| crystal | method | remark | work of separation [J/m2] |
|---|---|---|---|
| cubic ScAl<sub>3</sub>(111) grown on cubic SrTl(111) | ML-r2SCAN+rVV10 | this method failed a lab check | 1.60 |
| rhombohedral PdCoO2(0001)/tetragonal K2PtCl4(111) interface | ML-r2SCAN+rVV10 | this method failed a lab check | 1.71 |
| F-43m SiGe(110) on P-62m SrAs(10-10) | ML-r2SCAN+rVV10 | this method failed a lab check | 1.49 |
| hexagonal YSi<sub>2</sub>(10-11) grown on cubic Bi<sub>2</sub>Ir<sub>2</sub>O<sub>7</sub>(100) | ML-r2SCAN+rVV10 | this method failed a lab check | 3.36 |
| cubic Tl2PtCl6(110)/tetragonal CdSnAs2(110) interface | ML-r2SCAN+rVV10 | this method failed a lab check | 0.34 |
| P63/mmc Co(0001) on P4/mmm CoPt(001) | ML-r2SCAN+rVV10 | this method failed a lab check | 4.87 |
| P41212 TeO2(101) on P21/c HfO2(111), fit 2 | ML-r2SCAN+rVV10 | this method failed a lab check | 0.98 |
| orthorhombic Ca<sub>3</sub>AsN(110) grown on hexagonal ZnTe(11-20) | ML-r2SCAN+rVV10 | this method failed a lab check | 0.93 |